# Machine-learning estimates for real and hypothetical materials (not calculations)

ML-r²SCAN run on interface between PdGa5 and ZnTe (001) finished: interfacial energy γ = 0.42 J/m2
ML-r²SCAN run on interface between Zr6FeAl2 and 6H-SiC (000-1) finished: interfacial energy γ = 1.10 J/m2
ML-r²SCAN run on LaSn3 on AlN(0001) finished: interfacial energy γ = 1.26 J/m2
ML-r²SCAN run on interface between VSb2 and BAs (110) finished: interfacial energy γ = 1.27 J/m2